# Output of a DFT surrogate for possibly hypothetical materials

Calculations on Ra vacancy in Ra3Sc2S6 [I4/mmm] with ML-DD-RSH-CAM (remark: further charges may be stable) yield a (0/−) level relative to the valence band maximum of 0.7 eV. With ML-HSE06 hybrid DFT, we obtain for N on Se's site in MgSe2 [Pa-3] (remark: further charges may be stable) a (0/−) level relative to the valence band maximum of 0.5 eV. With ML-DD-RSH-CAM, we obtain for N replacing S (NS) in Cu$_{2}$CdGeSe$_{3}$S [Cm, #8] (remark: further charges may be stable) a (0/−) level relative to the valence band maximum of 0.6 eV. With ML-HSE06 hybrid DFT, we obtain for Li replacing Zn (LiZn) in ZnSiAsP [I2$_{1}$2$_{1}$2$_{1}$, #24] (remark: further charges may be stable) a (0/−) level relative to the valence band maximum of 0.0 eV. Calculations on a Cu-on-Cd antisite (CuCd) in Cu$_{2}$CdSiTe$_{4}$ [I$\bar{4}$2m, #121] with ML-HSE06 hybrid DFT (remark: further charges may be stable) yield a (0/−) level relative to the valence band maximum of 0.0 eV. With ML-r2SCAN+rVV10 with HSE06 band edges, we obtain for a Sb-on-Se antisite (SbSe) in YSbSe$_{3}$ [P2$_{1}$/m, #11] (remark: further charges may be stable) a (0/−) level relative to the valence band maximum of 0.4 eV. Calculations on Li replacing Mg (LiMg) in MgAl$_{2}$SiN$_{4}$ [I$\bar{4}$2m, #121] with ML-r2SCAN with HSE06 band edges (remark: further charges may be stable) yield a (0/−) level relative to the valence band maximum of 1.4 eV. With ML-r2SCAN with HSE06 band edges, we obtain for a missing N atom (VN) in BaHf$_{7}$N$_{10}$ [Pc, #7] (remark: further charges may be stable) a (0/−) level relative to the valence band maximum of 2.6 eV. Calculations on a Bi-on-Ge antisite (BiGe) in Bi$_{4}$GeO$_{8}$ [C2/m, #12] with ML-HSE06 hybrid DFT (remark: further charges may be stable) yield a (0/−) level relative to the valence band maximum of 1.0 eV. Calculations on Pd replacing Zn (PdZn) in Cu$_{2}$ZnGeSe$_{2}$S$_{2}$ [Pmn2$_{1}$, #31] with ML-r2SCAN with HSE06 band edges (remark: further charges may be stable) yield a (0/−) level relative to the valence band maximum of 0.7 eV. With ML-HSE06 hybrid DFT, we obtain for the P self-interstitial (P$_{\mathrm{i}}$) in InAl$_{26}$P$_{27}$ [F$\bar{4}$3m, #216] (remark: further charges may be stable) a (0/−) level relative to the valence band maximum of 1.5 eV. Calculations on In replacing Ge (InGe) in calcium metagermanate [Pnma, #62] with ML-r2SCAN with HSE06 band edges (remark: further charges may be stable) yield a (0/−) level relative to the valence band maximum of 0.7 eV. Calculations on Co on Hf's site in Hf3TiO8 [P-1] with ML-r2SCAN with HSE06 band edges (remark: further charges may be stable) yield a (0/−) level relative to the valence band maximum of 1.3 eV. With ML-HSE06 hybrid DFT, we obtain for a missing Zn atom (VZn) in MgZnTeS [R3m, #160] (remark: further charges may be stable) a (0/−) level relative to the valence band maximum of 0.4 eV. With ML-HSE06 hybrid DFT, we obtain for I replacing Te (ITe) in CsNaTe [P4/nmm, #129] (remark: further charges may be stable) a (0/−) level relative to the valence band maximum of 3.2 eV. With ML-r2SCAN with HSE06 band edges, we obtain for Ga vacancy in Sr8Ga8Te19 [Cm] (remark: further charges may be stable) a (0/−) level relative to the valence band maximum of 0.5 eV.